Calculated results with some random noise added

HfZrO4 (Pc), Ti on Hf's site, an ordered alloy
functional: approximate HSE06 hybrid DFT
remark: the host may rearrange around Ti_Hf(+2)
transition level below conduction band (+2/+1): 5.18 eV

zinc-blende GaP (F-43m, cubic), Sb_i diffusion, singly negative
functional: approximate HSE06 hybrid DFT
migration barrier (in all three dimensions): 2.14 eV